Rough figures, taken from calculations and perturbed at random

polar orthorhombic HfO2, substitutional Si on the Hf site adjacent to the C_O substitutional defect
functional: approximate HSE06
ε(+1/-2) referenced to the valence band edge: 3.25 eV